Within ML-DFT (r2SCAN), Sr2Nb14SbAs3IrRh5 [P4mm] is found to have a Young's modulus of 137 GPa.
Within ML-DFT (r2SCAN), Ba2Pt3Si2 [R3m] is found to have a min. plasma freq. of 1.30 eV.
Within ML-DFT (r2SCAN), Na3Li3Tl6Cr3CuF24 [Fmm2] is found to have an IR intensity summed over all modes of 9510 km/mol.
BeSi4Ag8HgSe7S7 [R-3, No. 148] was studied in ML-DFT (r2SCAN), where its highest polar longitudinal optical phonon frequency equals 552 1/cm.